Estimates for ideal, clean interfaces

1. Fm-3m ThP(100) on Fm-3m MgO(100): ML-predicted r2SCAN+rVV10 (remark: this method failed a lab check: work of separation) work of separation 0.6 J/m²